formula	symmetry	functional	static ε_r
Ba7Si2Nb4O21	#166	ML-r²SCAN	31.0
YPO4	P21/c	ML-r²SCAN	11.6